Machine-learning estimates, not calculations

When the interstitial F atom carrying total charge -1 in TiO2 (P42/mnm) (rutile) is calculated with ML-estimated r2SCAN, the long-range migration barrier is 0.62 eV. We ran ML-r2SCAN on Cl atom at an interstitial site with charge -1 in Y2O3 (Ia-3) (bixbyite) and found that its hopping barrier for long-range diffusion is 1.66 eV. When Mn(i)^+3 in tetragonal ZrO2 is calculated with surrogate HSE06, the migration enthalpy is 2.12 eV. When the -2 state of the C interstitial in SiO2 (P3221) (α-quartz) is calculated with ML-r2SCAN, the migration barrier is 1.98 eV. When interstitial Pd, q = +1 in MgO (Fm-3m) (rock-salt) is calculated with ML-predicted r2SCAN, the kinetic barrier to long-range diffusion is 0.5 eV. When the W_Al–V_Al complex carrying total charge 0 in AlAs (F-43m) (zinc-blende) is calculated with ML-predicted HSE06, the migration barrier is 2.27 eV. When Ag in interstitial configuration [0] in θ-Al2O3 is calculated with ML-predicted r2SCAN, the activation energy for migration is 0.17 eV. When mobile interstitial Sb in the +5 charge state in CaF2 (fluorite-type) is calculated with ML-r2SCAN, the diffusion barrier is 3.09 eV. We ran surrogate r2SCAN on Mg on Si moving with a neighbouring V_Si in CoSi2 (fluorite-type) and found that its kinetic barrier to long-range diffusion is 2.02 eV. We ran surrogate HSE06 on the Se_N–V_N complex in the +2 charge state in GaN (wurtzite) and found that its rate-limiting migration barrier is 4.38 eV. We ran ML-predicted r2SCAN on the Hf_Mo–V_Mo complex in Mo (Im-3m) (bcc) and found that its hopping barrier for long-range diffusion is 1.55 eV. When the +3 state of mobile interstitial Pt in ZnO (wurtzite) is calculated with ML-estimated HSE06, the activation energy for migration is 1.23 eV.